Estimates, from a fitted model

Columns: ML-estimated melting temperature T_m [K]; ML-estimated Debye temperature [kelvins]; ML-estimated thermal expansion coefficient [10⁻⁶/K]; ML-estimated enthalpy of formation [eV/atom]
SrMg(GeO3)2, 1653 467 9 -2.59
Fe2Ir, 1849 349 8 -0.09
Tl2S3 (thallium(III) sulfide), 663 142 21 -0.24
PbW3N4, 2026 340 6.1 -0.30
P2ZnS6, 767 210 16 -0.44
SrN5, 855 315 24 -0.08
LaSn2, 1461 218 15 -0.72
Sc6Ti4O17, 2166 638 9 -3.64
Fe4Ga, 1487 394 12 -0.09
NiIr, 1958 389 9 0.02
AlCuSe6O2, 731 207 15 -0.63
SiBr2Cl2 (dibromodichlorosilane), 266 125 33 -1.22
GeB, 1251 577 7.5 0.04
KGaP2Se6, 858 171 20 -0.58
TlSn2Br5, 559 128 30 -0.87
ZrCr, 1784 298 9 -0.04